Estimated by a model fitted to DFT

beta-SiC, Be at a Si site beside a B_C substitution by estimated HSE06 (remark: shallow levels aren't counted) -> ε(0/-1) referenced to the valence band edge 0.56 eV
MgO [Fm-3m], 1NN complex of B at a site normally held by Mg with Zn on the Mg sublattice by estimated HSE06 (remark: shallow levels aren't counted) -> ε(-1/-2) referenced to the valence band edge 6.22 eV
fluorite CaF2, complex of a Se_F substitution and a vacancy on the Ca site by ML-estimated HSE06 (remark: shallow levels aren't counted) -> thermodynamic +3/+2 level above the valence band 1.7 eV
bixbyite In2O3, substitutional C on the In site and the Zn-on-In substitution side by side by ML-predicted HSE06 (remark: shallow levels aren't counted) -> (+2/+1) level measured from the valence band maximum 0.45 eV